Predictions of a model fitted to DFT for real and hypothetical materials (not calculations)

Sr4CoAg3 (P2/m); ML-DFT-r2SCAN; cohesive energy 2.67 eV/atom
In2VMgPF11 (P6_3/mmc); ML-DFT-r2SCAN; cohesive energy 4.40 eV/atom
In9ScSi3 (I-42m); ML-DFT-r2SCAN; cohesive energy 3.04 eV/atom
Gd6Fe3H4W2N10 (Cmmm); ML-DFT-r2SCAN; cohesive energy 5.50 eV/atom